Surrogate-model predictions for possibly hypothetical materials (not simulated directly).

With ML-r2SCAN with HSE06 band edges, we obtain for Li_Sr in tetragonal Cu1 F1 Sr1 Te1 [#129] (remark: further charges may be stable) a transition level above valence band (0/-1) of 0.06 eV.